Estimated by a model fitted to DFT

compound	symmetry	case	functional	result
wurtzite GaN	-	Sn on the Ga sublattice as a nearest neighbour of a single Be interstitial	surrogate HSE06	binding energy of the complex formed via Sn_Ga(+1) + Be_i(+2) → Sn_Ga–Be_i(+3) -1.06 eV
w-AlN	-	Be on Al's site next to interstitial N	ML-HSE06	energy released by the reaction Be_Al(0) + N_i(+2) → Be_Al–N_i(+2) 2.51 eV
alpha-quartz GeO2	P3121	complex of C in place of one O atom and a C_i interstitial	surrogate HSE06	energy lowering upon pairing, C_O(+2) + C_i(+2) → C_O–C_i(+4) -0.31 eV
α-Al2O3	-	Cu_i interstitial beside a La_Al substitution	estimated HSE06	binding energy of the +3 complex 0.5 eV
zinc-blende InP	-	one Mn atom in place of a host In atom and the W-on-In substitution on neighbouring sites	surrogate HSE06	pair binding energy at total charge +2 0.69 eV
zinc-blende GaAs	-	Se_As-Si_Ga pair	ML-estimated HSE06	neutral-state association energy -0.1 eV
tungstenite (WS2)	P63/mmc	Se on S's site next to interstitial H	estimated HSE06	neutral binding energy 0.01 eV
polar orthorhombic HfO2	-	nearest-neighbour pair of Mg at a site normally held by Hf and substitutional S on the O site	ML-predicted HSE06	binding energy for Mg_Hf(-2) + S_O(0) → Mg_Hf–S_O(-2) 0.57 eV
wurtzite BeO	-	Li on Be's site next to Si on Be's site	ML-predicted HSE06	binding energy (positive if they attract) (Li_Be(-1) + Si_Be(0) → Li_Be–Si_Be(-1)) 0.35 eV
zinc-blende ZnSe	-	Al_Zn-Cu_i complex	ML-estimated HSE06	neutral binding energy 0.91 eV
rhombohedral LaAlO3	R-3c	Li_La-W_Al complex	ML-predicted HSE06	fixed-charge binding energy for Li_La(-2) + W_Al(+1) → Li_La–W_Al(-1) 0.64 eV
bulk 2H-MoS2	-	substitutional Sr on the Mo site as a nearest neighbour of Ta occupying one Mo site	ML-predicted HSE06	reaction energy gain for Sr_Mo(0) + Ta_Mo(-1) → Sr_Mo–Ta_Mo(-1) 0.26 eV
monoclinic ZrO2	-	N on O's site next to P on Zr's site	ML-HSE06	E_B (neutral) 3.8 eV
B1 MgO	-	nearest-neighbor pair of an extra, interstitial Cu atom and interstitial Cu	ML-estimated HSE06	binding energy in the neutral charge state 1.68 eV
InGaZnO4	P2/m	Fe_In-V_O complex, an ordered alloy	estimated HSE06	binding energy for E_F pinned at the valence band's top -0.23 eV
silicon	-	nearest-neighbour pair of the S-on-Si substitution and a single Na interstitial	estimated HSE06	binding energy, neutral complex from neutral partners 0.78 eV